Surrogate-model predictions for materials that may not exist (not simulated directly).

InAlAs<sub>2</sub>(001) with a Sr<sub>5</sub>Ge<sub>3</sub> overlayer by ML-r2SCAN → interface energy -0.8 J/m2
ordered In<sub>0.2</sub>Al<sub>0.8</sub>Sb in Imm2, orthorhombic, Hf at the Al position by ML-DD-RSH-CAM (remark: further charges may be stable) → (+/0) donor level above the valence band 0.9 eV
Fe4Ni56RuW3 in F-43m, (110) surface by ML-LDA → electron work function 5.0 eV
Ti3SnMoW3O16 in Cmmm, at 300 K by ML-r2SCAN+U → lattice thermal conductivity without isotope scattering 8 W/m·K